Task: estimate the ML-r2SCAN+rVV10 result for Bi1 S4 Te1 [P4/nmm].
Answer: heat of formation 0.0 eV/atom

Q: What does ML-r2SCAN give for Ag1 La8 Ni3 [P4/mmm]?
A: The heat of formation is -0.1 eV/atom.

Task: estimate the ML-r2SCAN result for Na2MgBr4 [Cmmm].
Answer: heat of formation -1.8 eV/atom

Q: What does ML-r2SCAN+rVV10 give for C18H14F4Br2N4 [C2/m]?
A: The heat of formation is -0.2 eV/atom.